According to ML-DFT (r2SCAN), Ba2SnMg2 [Cmmm] has a reflectance at a wavelength of 650 nm of 48.2 %.
According to ML-r2SCAN+U, NiCrSbO6 [P42nm] has an elastic constant C$_{33}$ of 432 GPa.
At the ML-DFT (r2SCAN) level, La2Al12Co12W3 [P4/mmm] shows a volume scaling exponent of the magnetic moment of 3.84.
At the ML-DFT (r2SCAN) level, Al$_2$K$_2$Sb$_2$O$_7$ [P$\bar{3}$m1, No. 164] shows a high-frequency edge of the phonon DOS of 1015 cm⁻¹.